| crystal | functional | remark | work of separation [J/m²] |
|---|---|---|---|
| cubic NaF (100) deposited on C15 YNi2 (111), lattice match 3 | ML-r²SCAN+rVV10 | this method failed a lab check | 0.89 |
| fluorite-type NiSi2 (111) deposited on tetragonal CdAs2 (100), lattice match 3 | ML-r²SCAN+rVV10 | this method failed a lab check | 1.01 |